We used a machine-learned model to estimate what the named method would give for every value below; these are not calculations or measurements. Some random noise has been added.

If you need the neutral-state binding energy for an added carbon atom on top of the layer next to one copper atom adsorbed on the sheet in 1L MoS2, ML-HSE06 hybrid DFT gives about 2.67 eV.
Q: What is the ML-r2SCAN meta-GGA bulk-to-interface transfer energy (dopant energy at the best interface site minus that in the semiconductor) for an interface between NiAs2 and Si(001) containing a substitutional arsenic atom (remark: an idealized interface)? A: -0.73 eV.
The value we adopt for the ML-HSE06 hybrid DFT complex binding energy for neutral pair from neutral constituents (positive if bound) of a nearest-neighbor Scᵢ–Pdᵢ pair in sinoite (disilicon dinitride oxide) is 1.8 eV.
With the ML-HSE06 hybrid DFT functional, the pair binding energy (positive if bound) for neutral pair from neutral constituents for the Na_Si–Ga_Si pair in diamond cubic silicon (Fd-3m, No. 227) works out to 0.8 eV.
This section concerns Mo on W's site next to Se on S's site in 2H-WS2 (P63/mmc), whose binding energy (positive if they attract) (between neutral defects) in ML-HSE06 hybrid DFT is 0.4 eV.
Entry for Ti3Cu4 on Si(001) with interstitial niobium at the interface (remark: an idealized interface): ML-r2SCAN meta-GGA interface segregation energy (lowest-energy interface site minus semiconductor bulk site) = -2.39 eV.
ML-r²SCAN+rVV10 predicts the relaxed interfacial work of separation for Cd(0001) on ZrO2(111) (baddeleyite type) with an amount of boron equivalent to 1.00 ML trapped beneath the film (remark: this method failed a lab check: a work of adhesion's change between two substrates) to be 1.0 J/m².
If ML-r2SCAN meta-GGA is used for Cu3Au(111) deposited over 13.5 atoms of hydrogen per square nanometre on fluorite-type CaF2(111) (remark: not checked against measurements), the resulting interfacial work of separation (both surfaces relaxed, impurity retained by the one that binds it more strongly) is about 0.21 J/m².
